| crystal | symmetry | case | theory | result |
|---|---|---|---|---|
| CuCoGaInLa2O8 | P2_12_12_1 | at T = 300 K | ML-r²SCAN+U | phonon thermal conductivity κph in grains of size 100 nm 2.03 W m-1 K-1 |
| ScBa3Ge3O2 | C2/m | - | ML-r²SCAN+rVV10 | interconnect figure of merit ρλ 59.4 ×10⁻¹⁶ Ω m² |
| ZnMgSe2 | R3m | - | ML-r²SCAN + spin-orbit coupling | energy separation of the spin-split valence bands 0.00 meV |
| BeCaI4 | C2/m | - | ML-r²SCAN+rVV10 shifted to the HSE06 gap | Abbe number 25.0 |
| Ag4S2Se | C2/m | - | ML-r²SCAN | ρλ along the most favorable axis 63.0 ×10⁻¹⁶ Ω m² |
| Sc2Tl3SbSe6 | C2/m | - | ML-r²SCAN | formation energy per atom including spin-orbit coupling -1.06 eV per atom |
| AlAu3Ga4 | Pmm2 | - | ML-r²SCAN | imaginary dielectric function ε2 (interband only) at 1.5 eV 35.6 |
| lutetium(III) nitride | Fm-3m | at T = 300 K | ML-r²SCAN | phonon thermal conductivity κph in grains of size 100 nm 17.2 W m-1 K-1 |